Approximate values from a learned model for known or invented materials

Within ML-r2SCAN+rVV10 with HSE06 band edges, the rhombohedral Ga2O3(10-11)/Ba4Ta2O9(10-10) heterojunction is found to have a VBO (Ga2O3 − Ba4Ta2O9) of -2.0 eV.
Within ML-r2SCAN+rVV10 with HSE06 band edges, the LaAsTe(101)/Ca2SnO4(010) heterojunction, coincidence cell 2 is found to have a VBO (LaAsTe − Ca2SnO4) of 3.2 eV.
Within ML-r2SCAN+rVV10 with HSE06 band edges, the monoclinic Al2O3(100)/Cu2ZnSnS4(100) heterojunction is found to have a VBO (Al2O3 − Cu2ZnSnS4) of -1.3 eV.
Within ML-r2SCAN+rVV10 with HSE06 band edges, the RbI(100)/KBrO3(11-20) heterojunction is found to have a VBO (RbI − KBrO3) of 1.2 eV.
the BaSnO3(100)/SnO2(100) heterojunction, coincidence cell 2 was studied in ML-r2SCAN+rVV10 with HSE06 band edges, where its VBO (BaSnO3 − SnO2) equals 0.5 eV.
the SrCaSn(100)/CuGaSe2(101) heterojunction was studied in ML-r2SCAN+rVV10 with HSE06 band edges, where its VBO (SrCaSn − CuGaSe2) equals 0.9 eV.
Within ML-r2SCAN+rVV10 with HSE06 band edges, the LaLuO3(100)/cubic C(111) heterojunction, coincidence cell 2 is found to have a VBO (LaLuO3 − C) of -1.5 eV.
P-3m1 HfSe2(0001) on Pca21 Bi2MoO6(100), fit 2 was studied in ML-r2SCAN+rVV10 with HSE06 band edges, where its VBO (HfSe2 − Bi2MoO6) equals 1.7 eV.
Within ML-r2SCAN+rVV10 with HSE06 band edges, the ZnF2(101)/Se2O5(10-1) [P2_1] heterojunction, coincidence cell 4 is found to have a VBO (ZnF2 − Se2O5) of -0.9 eV.
Fm-3m HgF2(110) on I-42d CuGaSe2(110) was studied in ML-r2SCAN+rVV10 with HSE06 band edges, where its VBO (HgF2 − CuGaSe2) equals -2.1 eV.
Within ML-r2SCAN+rVV10 with HSE06 band edges, the LiB3O5(100)/SrMoO4(001) heterojunction is found to have a VBO (LiB3O5 − SrMoO4) of -0.3 eV.
Within ML-r2SCAN+rVV10 with HSE06 band edges, the SrSiO3(10-1)/cubic ZnS(110) heterojunction is found to have a VBO (SrSiO3 − ZnS) of -2.3 eV.
Fm-3m LiCl(100) on Pmc21 AlInN2(110) [wurtzite (10-10)], fit 2 was studied in ML-r2SCAN+rVV10 with HSE06 band edges, where its VBO (LiCl − AlInN2) equals -2.0 eV.
Pnma CaMnO3(001) on Pmc21 AlInN2(100) [wurtzite (11-20)], fit 3 was studied in ML-r2SCAN+rVV10 with HSE06 band edges, where its VBO (CaMnO3 − AlInN2) equals -1.5 eV.
the CaO(100)/BaMg2As2(10-11) heterojunction was studied in ML-r2SCAN+rVV10 with HSE06 band edges, where its VBO (CaO − BaMg2As2) equals -2.3 eV.
Within ML-r2SCAN+rVV10 with HSE06 band edges, the GdAlO3(100)/BaZrO3(100) heterojunction (remark: 4f levels left out) is found to have a VBO (GdAlO3 − BaZrO3) of -0.5 eV.